Surrogate-model predictions

ML-estimated HSE06 predicts that the Sn_Si-K_i pair in β-Si3N4 has a binding energy at E_F = mid-gap of 0.15 eV.
ML-predicted HSE06 gives one Sn atom in place of a host Al atom paired with Sn occupying one Al site at nearest-neighbour distance in α-Al2O3 a binding energy (positive if they attract) (Sn_Al(+1) + Sn_Al(+1) → Sn_Al–Sn_Al(+2)) of -0.47 eV.
ML-predicted HSE06 gives a Fe interstitial beside an Ag atom occupying a Si site in silicon a complex binding energy with E_F at the valence band's top of 0.71 eV.
ML-predicted HSE06 predicts that a defect pair of a Sc-for-Al substitution and vanadium in an interstitial position in AlN has an E_b (positive if bound) for E_F = E_v + E_g/2 of 0.44 eV.
ML-estimated HSE06 gives Li on Ga's site next to Y on Ga's site in wurtzite GaN a binding energy (positive if they attract) (Li_Ga(0) + Y_Ga(0) → Li_Ga–Y_Ga(0)) of 0.35 eV.
ML-estimated HSE06 predicts that a complex of gold substituting for silicon and nitrogen in place of one carbon atom in zinc-blende SiC has a binding energy (positive if they attract) (Au_Si(-1) + N_C(+1) → Au_Si–N_C(0)) of 1.4 eV.
ML-predicted HSE06 gives a nearest-neighbor pair of a Na atom at an interstitial site and interstitial N in B4 ZnO a binding energy (positive if they attract) (between neutral defects) of 1.74 eV.
estimated HSE06 predicts that an extra Cl atom between lattice sites with the O_i defect as its nearest neighbour in bixbyite In2O3 (space group Ia-3) has a fixed-charge binding energy (q = +1) of 0.31 eV.
ML-predicted HSE06 gives Ta on Hf's site next to W on Hf's site in monoclinic HfO2 a binding energy evaluated at mid-gap of -0.12 eV.
estimated HSE06 gives a complex of interstitial chromium and interstitial copper in β-Ga2O3 (space group C2/m) a binding energy of the pair in charge state +2 of 0 eV.
estimated HSE06 predicts that the C_O substitutional defect and the Si vacancy side by side in α-quartz SiO2 (space group P3221) has a E_B (neutral) of 6.77 eV.
ML-predicted HSE06 gives a complex of hafnium in place of one boron atom and substitutional lanthanum on the boron sublattice in bulk hexagonal BN a binding energy (positive if they attract) (Hf_B(0) + La_B(0) → Hf_B–La_B(0)) of 1.07 eV.
estimated HSE06 gives a complex of Fe substituting for Zr and Ti in place of one Si atom in ZrSiO4 (space group I41/amd) a binding energy of the 0 complex of 0.33 eV.
ML-HSE06 predicts that the In_La-Co_i pair in rhombohedral LaAlO3 (space group R-3c) has a neutral complex dissociation energy of 0.54 eV.
ML-predicted HSE06 gives the nearest-neighbour configuration of an interstitial Fe atom and Ta substituting for In in crystalline InGaZnO4, with Ga and Zn ordered in rows a E_B (neutral) of 0.14 eV.
ML-predicted HSE06 gives a complex of silicon at a gallium site and interstitial cobalt in zinc-blende GaP a binding energy of the complex formed via Si_Ga(+1) + Co_i(0) → Si_Ga–Co_i(+1) of 0.1 eV.